Surrogate-model predictions for possibly hypothetical materials (not simulated directly):

ML-HSE gives S on the F site (S_F) in CH10AlFN2O6P2 (Cmcm) (remark: further charges may be stable) an acceptor level (1-/0) above E_v of 3.69 eV.

ML-r²SCAN predicts that a-Si0.29As0.25Te0.13Se0.33 (remark: a learned potential made the glass) has a static k value of 9.2.

ML-r2SCAN+rVV10 gives the CoSi (001) (FeSi structure)/Ru (0001) interface (remark: this method failed a lab check) a reversible work per unit area to separate the interface into two free surfaces of 4.39 J m-2.

ML-r²SCAN gives SnBSe2 (P2_1) (remark: without LO-TO splitting) a highest-frequency Γ mode without LO–TO splitting of 846 cm-1.